Task: estimate the ML-r²SCAN+rVV10 result for amorphous Co41Hf26Si19N14 oxide (remark: a learned potential made the glass).
Answer: ΔEf -2.61 eV atom⁻¹

Q: What does ML-r2SCAN give for Tb5Ru2O12 (C2/m)?
A: The bulk modulus is 171 GPa.

Task: estimate the ML-r²SCAN+rVV10 with HSE06 band edges result for Co(0001) on BaO-ended BaSnO3(001) (cubic perovskite structure).
Answer: n-type SBH -0.41 eV

Task: estimate the ML-r2SCAN result for La4Pd3Ag (Pmm2).
Answer: orientation-averaged linear expansion coefficient α(300 K) 12.0 ppm/K

Task: estimate the ML-r2SCAN result for Ba8YbNi2RuO15 (P2/m) (remark: without LO-TO splitting).
Answer: highest optical phonon frequency at Γ 665 cm-1

Q: What does ML-r2SCAN give for BaNi3Al2 (Cmcm)?
A: The bulk modulus is 85 GPa.

Task: estimate the ML-HSE06 result for CsCa2ScO4 (R-3m).
Answer: estimated Eg 4.53 eV

Q: What does ML-r2SCAN give for K8Bi7AsW8O48 (P21/c)?
A: The hole mass is 7.8 m0.

Task: estimate the ML-HSE06 result for interstitial Br (Br_i) in scandium oxybromide (Pmmn) (remark: further charges may be stable).
Answer: (0/-) CTL above the VBM 1.96 eV

Task: estimate the ML-r2SCAN result for the (100) surface plane of lanthanum sulfide bromide (P4/nmm).
Answer: γ_surf 0.51 J m-2

Task: estimate the ML-r²SCAN+rVV10 result for the (201) surface plane of TlGdSe4 (P4/nbm).
Answer: valence band maximum below the vacuum level 4.72 eV

Task: estimate the ML-r²SCAN with HSE06 band edges result for CaAg/c-BN(001) (remark: this method failed a lab check).
Answer: n-type SBH 3.10 eV

Task: estimate the ML model of a dielectric-dependent hybrid + spin-orbit coupling result for the junction between BaHf0.5Ge0.5O3 and PbSnO3 (substrate: KTaO3(001)) (remark: this method failed a lab check).
Answer: conduction-band offset (PbSnO3 minus BaHf0.5Ge0.5O3) -2.56 eV

Task: estimate the ML-r²SCAN with HSE06's shift result for amorphous Ta61La21Sb18 oxide (remark: a learned potential made the glass; this method failed a lab check).
Answer: estimated optical gap E_opt from Tauc extrapolation 4.73 eV

Q: What does ML-r²SCAN+U give for the (001) surface plane of Ba2CaV2O8(OH) (P21/m) (from the bulk band edges)?
A: The valence band maximum below the vacuum level is 5.97 eV.

Task: estimate the ML-HSE06 result for Ba5Mn2CrO5 (P-1).
Answer: estimated Eg 1.23 eV

Q: What does ML-r2SCAN give for PbTi3O7 (C2/c)?
A: The heat of formation is -2.96 eV atom⁻¹.

Q: What does ML-r2SCAN give for the In–Ni antisite pair in La22Zr11In27Co8Ni4 (Pmn21) (charge: 0)?
A: The site-exchange energy for two neighboring atoms is 1.10 eV.

Q: What does ML-r2SCAN give for Sc2WO6 (P-31m)?
A: The ion-clamped dielectric constant is 5.47.

Task: estimate the ML-r²SCAN+rVV10 result for Rb3Na6In2Sb4Br27 (P-3m1).
Answer: hole mass 2.11 m0

Q: What does ML-r²SCAN+rVV10 give for glassy Ga0.3Ge0.07S0.63 (remark: a learned potential made the glass)?
A: The ΔEf is -0.55 eV atom⁻¹.

Q: What does ML-r²SCAN+U give for Cd2CoGeO4 (Pc)?
A: The estimated Eg is 0.50 eV.

Q: What does ML-HSE06 give for Sr3Sm3Sb3P4S21 (Pnma) (remark: 4f levels left out)?
A: The estimated Eg is 2.74 eV.

Task: estimate the ML-r²SCAN+rVV10 result for glassy Bi0.58W0.21Ta0.11Nb0.1O2.025 (remark: a learned potential made the glass).
Answer: Young's modulus (Y) 48.9 GPa

Q: What does ML-r²SCAN+rVV10 with HSE06 band edges give for Pm-3m LaAlO3(110) on Pnma YF3(010)?
A: The valence-band offset (LaAlO3 minus YF3) is 3.32 eV.

Q: What does ML-r2SCAN give for Ca3In2N4 (P-1)?
A: The heat of formation is -0.65 eV atom⁻¹.

Q: What does ML-r²SCAN0 give for Er10Zr4O23 (Amm2)?
A: The static εr is 13.2.

Task: estimate the ML-r²SCAN+rVV10 result for the Os(0001)/B-terminated ReB2(0001) (rhenium diboride type) interface (remark: this method failed a lab check).
Answer: W_sep 4.01 J m-2

Task: estimate the ML-r2SCAN result for a neutral Rb vacancy in Cs6Rb9I5O5 (R3m) (Rb-rich).
Answer: defect formation energy 1.54 eV

Q: What does ML-r²SCAN+rVV10 with HSE06 band edges give for a film of Pt(100) (Fm-3m) on Ca2SnO4(010) (Pbam) (remark: this method failed a lab check)?
A: The n-type SBH is 1.72 eV.

Q: What does an ML model of a dielectric-dependent hybrid + spin-orbit coupling give for β-Al0.75In0.5Ga0.75O3/β-Al0.25In0.25Ga1.5O3 on β-AlIn0.5Ga0.5O3(010) (remark: this method failed a lab check)?
A: The conduction-band offset (β-Al0.25In0.25Ga1.5O3 minus β-Al0.75In0.5Ga0.75O3) is 0.00 eV.

Task: estimate the ML-r²SCAN+U result for AlCrWO6 (P-1).
Answer: hole mass 7.4 m0